Estimated by a model fitted to DFT

La₂Zr₂O₇(110)/GdGaO₃(100) interface
functional: estimated r2SCAN+rVV10
interfacial work of separation: 1.3 J/m²

P-6m2 TaN(10-10) on Fm-3m ScAs(100)
functional: estimated r2SCAN+rVV10
interfacial work of separation: 0.87 J/m²

CoSi₂(111)/Bi(011̄2) interface
functional: estimated r2SCAN+rVV10
interfacial work of separation: 1.46 J/m²

Cu₂ZnSiS₄(110)/KCl(100) interface
functional: estimated r2SCAN+rVV10
interfacial work of separation: 0.25 J/m²

InGaSb₂(100) [zincblende (110)]/Ge(110) interface
functional: estimated r2SCAN+rVV10
interfacial work of separation: 1.29 J/m²

PtSn₂(110)/BeF₂(101̄1) interface
functional: estimated r2SCAN+rVV10
remark: this method failed a lab check: work of separation
interfacial work of separation: 0.42 J/m²

TaSe₃(001)/cubic CdS(110) interface
functional: estimated r2SCAN+rVV10
remark: this method failed a lab check: work of separation
interfacial work of separation: 0.34 J/m²

Pnma Co2Si(001) on I4/mmm In(110)
functional: estimated r2SCAN+rVV10
interfacial work of separation: 2.27 J/m²

R-3m PdCoO2(0001) on Fd-3m Bi2Ir2O7(110)
functional: estimated r2SCAN+rVV10
interfacial work of separation: 3.17 J/m²

Pbcn Mo2C(111) on R-3 Mo3Te4(10-11)
functional: estimated r2SCAN+rVV10
interfacial work of separation: 2.31 J/m²

P-3m1 Ni2In3(0001) on Pm-3m SrHg(100)
functional: estimated r2SCAN+rVV10
interfacial work of separation: 1.97 J/m²

Co₂FeAl(110)/ZrRu(110) interface
functional: estimated r2SCAN+rVV10
interfacial work of separation: 4.34 J/m²